Machine-learning estimates, not calculations

compound & method & remark & work of separation [J/m^2] \\
\hline
Fddd TiGe2(010) on F-43m InP(111)A & ML-predicted r2SCAN+rVV10 & this method failed a lab check: work of separation & 1.57 \\
Pd(111)/AlB$_{2}$(10-11) interface & ML-predicted r2SCAN+rVV10 & - & 4.06 \\
NiS(02-21)/YB$_{6}$(110) interface & ML-predicted r2SCAN+rVV10 & - & 1.92 \\
Cu$_{3}$TaSe$_{4}$(100)/cubic ZnS(100) interface & ML-predicted r2SCAN+rVV10 & - & 0.78 \\
CaO$_{2}$(001)/AlN(11-20) interface & ML-predicted r2SCAN+rVV10 & - & 0.87 \\
Ta$_{2}$Si(112)/Ni(111) interface & ML-predicted r2SCAN+rVV10 & - & 4.7 \\
Pm-3m NiAl(111) on P4/nmm InBi(001) & ML-predicted r2SCAN+rVV10 & - & 2.14 \\
NaCl(110)/Ba$_{3}$P$_{2}$O$_{8}$(0001) interface & ML-predicted r2SCAN+rVV10 & - & 0.36 \\
Mo(110)/SrF$_{2}$(111) interface & ML-predicted r2SCAN+rVV10 & this method failed a lab check: work of separation & 0.58 \\
YbIn(110)/Ti$_{3}$AlC(110) interface & ML-predicted r2SCAN+rVV10 & - & 2.92 \\
Ta$_{5}$N$_{6}$(10-10)/Pd$_{7}$Se$_{4}$(100) interface & ML-predicted r2SCAN+rVV10 & - & 3.13 \\
MgCu$_{2}$(111)/Ni(100) interface & ML-predicted r2SCAN+rVV10 & - & 3.68 \\